Machine-learning estimates for possibly hypothetical materials:

When PuAuCsS3 (Cmcm, no. 63) is calculated with ML-r2SCAN+rVV10 shifted to the HSE06 gap, the long-wavelength refractive-index anisotropy is 0.67.
We ran ML-r2SCAN+rVV10 shifted to the HSE06 gap on SnCaS3 (R-3, no. 148) and found that its long-wavelength refractive-index anisotropy is 0.044.
When ZnLa2RaS5 (I4/mcm, no. 140) is calculated with ML-r2SCAN+rVV10 shifted to the HSE06 gap, the long-wavelength refractive-index anisotropy is 0.028.
When Zn5Te3Se2 (P-4m2, no. 115) is calculated with ML-r2SCAN+rVV10 shifted to the HSE06 gap, the long-wavelength refractive-index anisotropy is 0.0069.
When SrCaBe2P2F2 (P-1) is calculated with ML-r2SCAN shifted to the HSE06 gap, the long-wavelength refractive-index anisotropy is 0.251.
When Cu2CoSc2O6 (P21/c) is calculated with ML-r2SCAN+U shifted to the HSE06 gap, the long-wavelength refractive-index anisotropy is 0.158.
We ran ML-r2SCAN shifted to the HSE06 gap on NpAg2K2S4 (C2/m, no. 12) and found that its long-wavelength refractive-index anisotropy is 0.227.
We ran ML-r2SCAN+U shifted to the HSE06 gap on MgAlTlO4 (P-4m2) and found that its long-wavelength refractive-index anisotropy is 0.038.
When LiBaCsGeS4 (P-1) is calculated with ML-r2SCAN shifted to the HSE06 gap, the long-wavelength refractive-index anisotropy is 0.041.
We ran ML-r2SCAN shifted to the HSE06 gap on HfCrCuTe2Se2 (P-1) and found that its long-wavelength refractive-index anisotropy is 0.60.
When V2AcK3O8 (P-3m1, no. 164) is calculated with ML-r2SCAN shifted to the HSE06 gap, the long-wavelength refractive-index anisotropy is 0.053.
We ran ML-r2SCAN+rVV10 shifted to the HSE06 gap on Si12H17BrOMn (P-1, no. 2) and found that its long-wavelength refractive-index anisotropy is 0.112.